Surrogate-model predictions

Formula	Theory	Remark	Work of separation [J/m²]
R-3c Ti2O3(0001) on P63/mmc Li3As(10-10)	ML-r2SCAN+rVV10	this method failed a lab check: work of separation	1.4
cubic AlP(110)/pyrochlore Gd2Sn2O7(110) interface	ML-r2SCAN+rVV10	-	1.2
P4/mmm FePt(101) on Pbcn AlTaO4(010)	ML-r2SCAN+rVV10	this method failed a lab check: work of separation	1.2
F-43m InAs(111)A on R-3m Bi2Te3(0001)	ML-r2SCAN+rVV10	-	0.5
TiSi2(010) [Fddd]/hexagonal TaB2(10-11) interface	ML-r2SCAN+rVV10	-	2.7
cubic ZrO2(110)/cubic Tm2O3(110) interface	ML-r2SCAN+rVV10	-	2.9
tetragonal CuInSe2(110)/cuprite Cu2O(110) interface	ML-r2SCAN+rVV10	-	1.2
tetragonal NbPd3(001)/tetragonal MnAl(201) interface	ML-r2SCAN+rVV10	-	4
L12 ScRh3(110)/cubic Laves phase PrPt2(110) interface	ML-r2SCAN+rVV10	-	4.3
hexagonal Cr2AlC(0001)/bcc V(111) interface	ML-r2SCAN+rVV10	-	5.1
fcc Al(111)/tetragonal V3B2(100) interface	ML-r2SCAN+rVV10	-	3.8
cubic AuZn(111)/cubic GaP(111)B interface	ML-r2SCAN+rVV10	this method failed a lab check: work of separation	2
Fddd Sc2Te3(001) on P-4m2 InGaAs2(112) [zincblende (110)]	ML-r2SCAN+rVV10	-	0.9
R-3 Mo3Te4(10-11) on Pca21 HfO2(100)	ML-r2SCAN+rVV10	this method failed a lab check: work of separation	0.7
cubic TiN(100)/cubic RhSi(100) interface	ML-r2SCAN+rVV10	-	1.7
Pt(111) deposited on YTaO4(−111) (M′-fergusonite type)	ML-r2SCAN+rVV10	this method failed a lab check: a work of adhesion's change between two substrates	1.1